Au2SrF8 in P2_1/c, Au and Sr on each other's sites, charge: 0 by ML-DFT-r2SCAN → energy to exchange two nearby atoms 3.51 eV